Machine-learning estimates, not calculations

| Formula | Method | Remark | Result |
|---|---|---|---|
| V (110) [Im-3m]/Ta2O5 (100) [C2/c] | ML-predicted r2SCAN+rVV10 | this method failed a lab check: work of separation | work of separation (WoS) 2.7 J m⁻² |
| Fm-3m Co2FeAl(100) on I41/amd YSi2(001) | ML-predicted r2SCAN+rVV10 | - | work of separation (WoS) 5.4 J m⁻² |
| Ca(111) on LaScO3(100) (orthorhombic perovskite structure) | ML-predicted r2SCAN+rVV10 | this method failed a lab check: a work of adhesion's change between two substrates | interfacial cleavage energy 1.3 J m⁻² |
| Cmmm Nb5B6(010) on P-3m1 SnS2(0001) | ML-predicted r2SCAN+rVV10 | this method failed a lab check: work of separation | work of separation (WoS) 3.3 J m⁻² |
| CoB (001) [Pnma]/CaCl2 (100) [Pnnm] | ML-predicted r2SCAN+rVV10 | this method failed a lab check: work of separation | work of separation (WoS) 0.6 J m⁻² |
| ZrRu (110) [Pm-3m]/GdNbO4 (110) [C2/c] | ML-predicted r2SCAN+rVV10 | this method failed a lab check: work of separation | work of separation (WoS) 1.9 J m⁻² |
| Ga2Te5 (121) [I4/m]/Tb2O2Te (103) [I4/mmm] | ML-predicted r2SCAN+rVV10 | - | work of separation (WoS) 0.6 J m⁻² |
| Cu (111) in contact with LiTaO3 (11−20) | ML-predicted r2SCAN+rVV10 | this method failed a lab check: a work of adhesion's change between two substrates | interfacial cleavage energy 0.9 J m⁻² |
| SrNbO3 (010) [Pnma]/CuAl (001) [C2/m] | ML-predicted r2SCAN+rVV10 | - | work of separation (WoS) 2.3 J m⁻² |
| ZnGa2O4 (100) [Fd-3m]/Sr2Nb2O7 (010) [Cmc21] | ML-predicted r2SCAN+rVV10 | - | work of separation (WoS) 0.9 J m⁻² |
| Cu2O (110) [Pn-3m]/Sr2NBr (10-14) [R-3m] | ML-predicted r2SCAN+rVV10 | - | work of separation (WoS) 1.6 J m⁻² |
| V (110) in contact with diamond-structured C (111) | ML-predicted r2SCAN+rVV10 | this method failed its lab check | interfacial cleavage energy 3.4 J m⁻² |
| Fm-3m La(110) on I41/amd HfSiO4(100) | ML-predicted r2SCAN+rVV10 | this method failed a lab check: work of separation | work of separation (WoS) 1.2 J m⁻² |
| ZrSi2 (010) [Cmcm]/Cu (111) [Fm-3m] | ML-predicted r2SCAN+rVV10 | - | work of separation (WoS) 3.2 J m⁻² |
| Pnma CoB(210) on I41/a BaWO4(001) | ML-predicted r2SCAN+rVV10 | this method failed a lab check: work of separation | work of separation (WoS) 0.7 J m⁻² |
| R-3c Al2O3(0001) on R-3m RbYS2(0001) | ML-predicted r2SCAN+rVV10 | - | work of separation (WoS) 0.4 J m⁻² |
| Pm-3m TaIr3(100) on Pm-3m ScF3(110) | ML-predicted r2SCAN+rVV10 | this method failed a lab check: work of separation | work of separation (WoS) 1.5 J m⁻² |
| Mo2N (100) [I41/amd]/FePt (001) [P4/mmm] | ML-predicted r2SCAN+rVV10 | - | work of separation (WoS) 4.1 J m⁻² |
| Ni (110) [Fm-3m]/Sb2Se3 (100) [Pnma] | ML-predicted r2SCAN+rVV10 | this method failed a lab check: work of separation | work of separation (WoS) 2.1 J m⁻² |
| NaI (110) [Fm-3m]/ZnCl2 (010) [Pna21] | ML-predicted r2SCAN+rVV10 | - | work of separation (WoS) 0.5 J m⁻² |
| SrMg (110) [Pm-3m]/LaOCl (001) [P4/nmm] | ML-predicted r2SCAN+rVV10 | this method failed a lab check: work of separation | work of separation (WoS) 0.3 J m⁻² |
| I4/mmm Th2N2Te(101) on P213 FeSi(110) | ML-predicted r2SCAN+rVV10 | - | work of separation (WoS) 1.5 J m⁻² |
| C2/m TaSb2(20-1) on Pnma Ca2Ge(001) | ML-predicted r2SCAN+rVV10 | this method failed a lab check: work of separation | work of separation (WoS) 1.3 J m⁻² |
| I41/amd LuPO4(110) on Pnma Ca2Si(100) | ML-predicted r2SCAN+rVV10 | - | work of separation (WoS) 0.7 J m⁻² |